Note: every value here is a machine-learned estimate of the named method's result; none was calculated or measured. Some random noise has been added.

System: a pair of adjacent defects in Ge comprising Ag on the Ge sublattice and the Au-on-Ge substitution; functional: estimated HSE06; pair binding strength (energy by which the neutral pair lies below its separate neutral constituents): about 0.5 eV.
Property: work of separation after relaxation; system: CaMoO4(112) (scheelite structure) covered first with B at a dose of 1.3e15 cm^-2 and then with Pb(111) (remark: not checked against measurements); estimated r2SCAN value: about 0.20 J/m².
For Cl at an interstitial site located at the Si(110)/TaGe2 boundary (remark: an idealized interface), the dopant segregation energy (positive if the dopant prefers the semiconductor interior to every interface site) at the estimated r2SCAN level of theory is -3.1 eV.
Going by estimated r2SCAN, the interfacial dopant segregation energy for a single Ta interstitial at the buried interface of RhSi-covered Si(110) (remark: an idealized interface) should be about -2.7 eV.
Note on substitutional Fe next to the N_i defect in silicon: association energy (energy released on pairing, with all species neutral) with estimated HSE06 is 1.6 eV.
